Approximate values from a learned model for known or invented materials:

TbNiSb (100)/Y6WO12 (11-20) heterojunction
functional: ML-r2SCAN+rVV10 with HSE06 band edges
remark: 4f levels left out
valence-band edge of the film above that of the substrate: 3.70 eV

Fm-3m PbS(100) on P-3m1 La2O2S(01-11)
functional: ML-r2SCAN+rVV10 with HSE06 band edges
valence-band edge of the film above that of the substrate: 1.66 eV

KNdS2 (10-11)/KO (110) heterojunction
functional: ML-r2SCAN+rVV10 with HSE06 band edges
remark: 4f levels left out
valence-band edge of the film above that of the substrate: -0.31 eV

R-3c NaNO3(11-20) on R-3m KErTe2(0001), fit 3
functional: ML-r2SCAN+rVV10 with HSE06 band edges
remark: 4f levels left out
valence-band edge of the film above that of the substrate: -4.88 eV

ZnPdF6 (0001)/GdTaO4 (010) heterojunction, coincidence cell 2
functional: ML-r2SCAN+rVV10 with HSE06 band edges
remark: 4f levels left out
valence-band edge of the film above that of the substrate: -1.98 eV

I4/mmm Rb2HgO2(001) on P21/m ZrS3(001)
functional: ML-r2SCAN+rVV10 with HSE06 band edges
valence-band edge of the film above that of the substrate: 1.09 eV

CaCO3 (10-14)/CuAlTe2 (001) heterojunction
functional: ML-r2SCAN+rVV10 with HSE06 band edges
valence-band edge of the film above that of the substrate: -2.51 eV

P-1 HfZrO4(101) [baddeleyite (-101)] on I-42d CuInS2(110)
functional: ML-r2SCAN+rVV10 with HSE06 band edges
valence-band edge of the film above that of the substrate: -2.42 eV

InGaZnO4 (11-20)/Si (100) heterojunction, coincidence cell 2
functional: ML-r2SCAN+rVV10 with HSE06 band edges
valence-band edge of the film above that of the substrate: -2.60 eV

Pnma YScO3(110) on P63mc MgTe(10-10)
functional: ML-r2SCAN+rVV10 with HSE06 band edges
valence-band edge of the film above that of the substrate: -2.17 eV

CaCN2 (01-12)/MgAl2Se4 (0001) heterojunction
functional: ML-r2SCAN+rVV10 with HSE06 band edges
valence-band edge of the film above that of the substrate: -0.01 eV

TcP3 (100)/BaNiF6 (10-10) heterojunction
functional: ML-r2SCAN+rVV10 with HSE06 band edges
valence-band edge of the film above that of the substrate: 3.01 eV

Tm2O2S (0001)/Mg3NF3 (100) heterojunction
functional: ML-r2SCAN+rVV10 with HSE06 band edges
remark: 4f levels left out
valence-band edge of the film above that of the substrate: 0.18 eV

Cs2PbCl6 (110)/RbYS2 (0001) heterojunction
functional: ML-r2SCAN+rVV10 with HSE06 band edges
valence-band edge of the film above that of the substrate: -2.03 eV

HgF2 (100)/WSe2 (0001) heterojunction
functional: ML-r2SCAN+rVV10 with HSE06 band edges
valence-band edge of the film above that of the substrate: -2.35 eV

RbTbSe2 (10-14)/TiCoSb (100) heterojunction
functional: ML-r2SCAN+rVV10 with HSE06 band edges
remark: 4f levels left out
valence-band edge of the film above that of the substrate: -1.34 eV